# Approximate values from a learned model for possibly hypothetical materials (not first-principles results)

Al2AsP (R3m), (02-21) surface
functional: ML-r²SCAN+rVV10
ionization energy: 5.7 eV

amorphous Sn0.46Zn0.24W0.23In0.07O1.96
functional: ML-r²SCAN+rVV10
remark: a learned potential made the glass
E-modulus: 93 GPa

NbGaF3 (P2_1/c, monoclinic), neutral gallium vacancy defect (Vac_Ga), in the gallium-rich limit
functional: ML-r2SCAN
formation energy: 0.4 eV

1L-MoS2 on a Ta2Se electrode
functional: ML-r²SCAN+rVV10 with HSE06 band edges
remark: this method failed a lab check
n-type Schottky barrier: 0.1 eV

amorphous Fe0.68P0.2Si0.12
functional: ML-r2SCAN
remark: a learned potential made the glass
ρ: 6.7 g cm⁻³

ZnTiO3 (R-3), F on O's site
functional: ML-r²SCAN with HSE06 band edges
remark: further charges may be stable
(1+/0) level relative to the valence band maximum: 3.9 eV

MnMgTeO6 (P312, trigonal)
functional: ML-r²SCAN+U and HSE06
total (electronic + ionic) dielectric constant: 11

Sn2CdBeAs4 (I-4, tetragonal), arsenic vacancy defect (Vac_As)
functional: ML-DD-RSH-CAM
remark: further charges may be stable
(1+/0) level relative to the valence band maximum: 0.2 eV

Ag(001) on BaWO4(101) (scheelite structure)
functional: ML-r²SCAN+rVV10
remark: this method failed a lab check
interface separation energy: 0.4 J m⁻²

AlB3C3 (C2/m, monoclinic)
functional: ML-r2SCAN
bulk modulus B0: 159 GPa

YBr2 homobilayer
functional: ML-r²SCAN+rVV10
remark: this method failed a lab check
separation energy per unit area: 0.19 J m⁻²

amorphous Ba0.45Hf0.35P0.2O1.65
functional: ML-r²SCAN+rVV10
remark: a learned potential made the glass
E-modulus: 55 GPa

AlNi2Sc8 (C2/m, monoclinic)
functional: ML-r2SCAN
plasma frequency: 1.7 eV

Mo3Si (111) [Pm-3n]/Ca3Ti2O7 (100) [Cmc2_1]
functional: ML-r²SCAN+rVV10 with HSE06 band edges
remark: this method failed a lab check
n-type Schottky barrier: 0.3 eV

Ga3YN4 (P-43m, cubic), nitrogen antisite on the gallium site (N_Ga)
functional: ML-HSE06
remark: further charges may be stable
(0/1-) level relative to the valence band maximum: 2.2 eV

Pd7LaP2 (101) (I4/mmm, tetragonal)
functional: ML-r2SCAN
surface formation energy: 1.1 J m⁻²